Surrogate-model predictions

ML-predicted r2SCAN+rVV10 gives the Rh(111)–Hf-terminated SrHfO3(010) interface (remark: this method failed a lab check: a work of adhesion's change between two substrates) a reversible work per unit area to separate the interface into two free surfaces of 1.67 J m⁻². ML-predicted r2SCAN+rVV10 gives PrCd(100) on a TiGa3(101) substrate a work per unit area to separate the interface into two free surfaces of 2.73 J m⁻².